A fitted model's guesses for materials that may not exist (not calculations)

- AlP(110) (F-43m) covered by MoO$_{2}$(100) (P4$_{2}$/mnm): ML-r2SCAN+rVV10 (remark: this method failed a lab check) ideal work of separation 1.18 J/m^2